Estimated by a model fitted to DFT

Compound; System; Functional; Remark; Result
beta-Ga2O3; nearest-neighbor pair of a Sb atom occupying a Ga site and a Be atom occupying a Ga site; surrogate HSE06; shallow levels aren't counted; transition level for +2/+1 relative to the VBM 0.41 eV
monoclinic HfO2; H_i interstitial beside zirconium on the hafnium site; ML-HSE06; shallow levels aren't counted; transition level above valence band (+1/-1) 4 eV